Surrogate-model predictions

## cubic ThN(100)/rhombohedral BaGeF6(01-12) junction
ML-r²SCAN+rVV10 results
remark: this method failed a lab check: work of separation
W_sep: 1.44 J m-2

## hexagonal SrPd5(0001)/tetragonal RuO2(101) junction
ML-r²SCAN+rVV10 results
W_sep: 2.2 J m-2

## Be(0001) on Li2CO3(001) (zabuyelite structure)
ML-r²SCAN+rVV10 results
remark: this method failed a lab check: a work of adhesion's change between two substrates
W_sep: 0.29 J m-2

## tetragonal V3B2(100)/cubic Ti3AlN(100) junction
ML-r²SCAN+rVV10 results
W_sep: 4.54 J m-2

## hexagonal Hf(0001)/hexagonal Co(10-10) junction
ML-r²SCAN+rVV10 results
W_sep: 4.71 J m-2

## cubic AuZn(100)/monoclinic LaNbO4(110) junction
ML-r²SCAN+rVV10 results
remark: this method failed a lab check: work of separation
W_sep: 1.02 J m-2

## Rh(001)/B-terminated ZrB2(0001) stack
ML-r²SCAN+rVV10 results
remark: this method has passed no lab check, and failed one on pairs that react
W_sep: 5.83 J m-2

## Pm-3m VTc(110) on P63/mmc AuSn(0001)
ML-r²SCAN+rVV10 results
W_sep: 3.17 J m-2

## cubic TaN(100)/cubic RuAl(111) junction
ML-r²SCAN+rVV10 results
W_sep: 4.31 J m-2

## tetragonal CoPt(101)/orthorhombic AlInN2(110) [wurtzite (10-10)] junction
ML-r²SCAN+rVV10 results
remark: this method failed a lab check: work of separation
W_sep: 1.85 J m-2

## cubic Ag(111)/hexagonal Na3As(10-10) junction
ML-r²SCAN+rVV10 results
remark: this method failed a lab check: work of separation
W_sep: 0.7 J m-2

## tetragonal Sr2Nb5O9(001)/cubic Mo3Ga(110) junction
ML-r²SCAN+rVV10 results
W_sep: 2.55 J m-2

## cubic LaZn(110)/HfO2(110) (Pca21) junction
ML-r²SCAN+rVV10 results
remark: this method failed a lab check: work of separation
W_sep: 2.74 J m-2

## hexagonal Zr5Si3(10-10)/cubic Au(110) junction
ML-r²SCAN+rVV10 results
W_sep: 3.75 J m-2

## Fm-3m Au(110) on P63/mcm Zr5Si3(10-10)
ML-r²SCAN+rVV10 results
W_sep: 3.87 J m-2

## rhombohedral KErS2(10-14)/hexagonal CaP(10-10) junction
ML-r²SCAN+rVV10 results
W_sep: 0.83 J m-2

## tetragonal MnPt(101)/orthorhombic Ru5Si3(010) junction
ML-r²SCAN+rVV10 results
W_sep: 3.59 J m-2

## I-42d CuInSe2(101) on I-42d AgInS2(101)
ML-r²SCAN+rVV10 results
W_sep: 1.28 J m-2

## cubic LaPb3(111)/cubic HfO2(111) junction
ML-r²SCAN+rVV10 results
remark: this method failed a lab check: work of separation
W_sep: 0.8 J m-2

## hexagonal WS2(0001)/cubic SiC2N4(111) junction
ML-r²SCAN+rVV10 results
W_sep: 0.28 J m-2

## cubic Co(111)/cubic CuAu3(100) junction
ML-r²SCAN+rVV10 results
W_sep: 3.44 J m-2

## 4H SiC(0001)A on P-3m1 SnS2(0001)
ML-r²SCAN+rVV10 results
W_sep: 1.52 J m-2

## cubic ErSb(100)/orthorhombic Nb2C(201) junction
ML-r²SCAN+rVV10 results
W_sep: 2.37 J m-2

## tetragonal Pt2Si(112)/cubic La2O3(110) junction
ML-r²SCAN+rVV10 results
remark: this method failed a lab check: work of separation
W_sep: 1.51 J m-2

## tetragonal BaTe3(101)/rhombohedral Ba2PCl(0001) junction
ML-r²SCAN+rVV10 results
W_sep: 0.47 J m-2

## Fe(110)/MoC(10−10) stack
ML-r²SCAN+rVV10 results
remark: this method has passed no lab check, and failed one on pairs that react
W_sep: 5.58 J m-2

## cubic SrMg(111)/orthorhombic Cu3Ge(100) junction
ML-r²SCAN+rVV10 results
W_sep: 1.83 J m-2

## tetragonal NbIr(100)/rhombohedral ZnSnO3(11-20) junction
ML-r²SCAN+rVV10 results
remark: this method failed a lab check: work of separation
W_sep: 3.51 J m-2

## R-3c Ni3C(11-23) on Pnnm Pd2B(101)
ML-r²SCAN+rVV10 results
W_sep: 3.63 J m-2

## cubic VIr3(111)/trigonal Ta2N(11-2-1) junction
ML-r²SCAN+rVV10 results
W_sep: 4.98 J m-2

## cubic LaNi2(100)/cubic LaBi(100) junction
ML-r²SCAN+rVV10 results
W_sep: 1.48 J m-2

## cubic Ag(110)/cubic HfPdSn(100) junction
ML-r²SCAN+rVV10 results
remark: this method failed a lab check: work of separation
W_sep: 2.08 J m-2